Estimates for ideal, clean interfaces

estimated r2SCAN+rVV10 predicts that orthorhombic Cu3PSe4(010) with a trigonal Li2CeP2(10-11) overlayer has a W_sep of 0.81 J/m2.
estimated r2SCAN+rVV10 gives tetragonal Mn2Au(103) with a monoclinic Cu6Sn5(110) overlayer a W_sep of 2.11 J/m2.
estimated r2SCAN+rVV10 gives tetragonal Ta2Se(001) with an orthorhombic LaRh(001) overlayer a W_sep of 1.07 J/m2.
estimated r2SCAN+rVV10 gives I4/mcm V5Si3(110) on I41/amd Mo2N(001) a W_sep of 4.23 J/m2.
estimated r2SCAN+rVV10 gives orthorhombic OsSb2(101) with an orthorhombic SrSi6N8(100) overlayer a W_sep of 1.79 J/m2.
estimated r2SCAN+rVV10 predicts that Fm-3m TiC(100) on C2/c Bi2Se3O10(110) (remark: this method failed a lab check: work of separation) has a W_sep of 1.04 J/m2.
estimated r2SCAN+rVV10 gives hexagonal MoP(10-10) with a tetragonal Ti2N(210) overlayer a W_sep of 3.71 J/m2.
estimated r2SCAN+rVV10 predicts that Pnma Co2Si(001) on P213 RuGe(100) (remark: this method failed a lab check: work of separation) has a W_sep of 3.68 J/m2.
estimated r2SCAN+rVV10 predicts that cubic Pd(111) with a tetragonal MoO2(001) overlayer has a W_sep of 2.24 J/m2.
estimated r2SCAN+rVV10 gives Fm-3m Th(100) on Pnma Co2Si(100) a W_sep of 4.74 J/m2.
estimated r2SCAN+rVV10 predicts that monoclinic ZrTe3(10-1) with a cubic PtIn2(111) overlayer has a W_sep of 0.91 J/m2.
estimated r2SCAN+rVV10 gives InSe(0001) [P6_3/mmc] with a hexagonal Nb2AlC(0001) overlayer (remark: this method failed a lab check: work of separation) a W_sep of 2.25 J/m2.